Machine-learning estimates, not calculations

2H-tungsten disulphide in P6_3/mmc, O-Ba pair (O(S)–Ba(W)) by ML-HSE06 (remark: shallow levels aren't counted) => (0/-) CTL above the VBM 0.54 eV
4H-silicon carbide, Na-B pair (Na(Si)–B(C)) by ML-HSE06 (remark: shallow levels aren't counted) => (-/2-) CTL above the VBM 1.5 eV
h-boron nitride in P6_3/mmc, C-Sb pair (C(i)–Sb(B)) by ML-HSE06 (remark: shallow levels aren't counted) => (0/-) CTL above the VBM 3.96 eV
sinoite (disilicon dinitride oxide), Zr-Cd pair (Zr(Si)–Cd(Si)) by ML-estimated HSE06 (remark: shallow levels aren't counted) => (+/0) CTL above the VBM 0.2 eV
ordered Hf0.5Zr0.5O2 in Pc, Si-Sc pair (Si(Zr)–Sc(Hf)), ordered alloy phase by ML-estimated HSE06 (remark: shallow levels aren't counted) => (2-/3-) CTL above the VBM 5.23 eV
HfO2 (hafnium dioxide) in Pca2_1, La-Be pair (La(Hf)–Be(Hf)) by ML-predicted HSE06 (remark: shallow levels aren't counted) => (+/0) CTL above the VBM 0.75 eV
zincblende indium(III) phosphide in F-43m, Cu-P pair (Cu(i)–P(In)) by surrogate HSE06 (remark: shallow levels aren't counted) => (3+/+) CTL above the VBM 0.39 eV
cubic indium sesquioxide, S-Ag pair (S(O)–Ag(In)) by ML-predicted HSE06 (remark: shallow levels aren't counted) => (5+/4+) CTL above the VBM 0.65 eV
romarchite (stannous oxide), N-Ba pair (N(O)–Ba(Sn)) by surrogate HSE06 (remark: shallow levels aren't counted) => (0/-) CTL above the VBM 0.31 eV
alpha-quartz GeO2 in P3121, La on Ge's site next to S on O's site by ML-HSE06 (remark: shallow levels aren't counted) => (0/-) CTL above the VBM 2.95 eV
sapphire (aluminium oxide), Cu-vacancy pair (Cu(i)–v(Al)) by ML-estimated HSE06 (remark: shallow levels aren't counted) => (0/-) CTL above the VBM 1.96 eV
C (carbon) in Fd-3m, Ni-N pair (Ni(i)–N(C)) by ML-estimated HSE06 (remark: shallow levels aren't counted) => (-/2-) CTL above the VBM 5.28 eV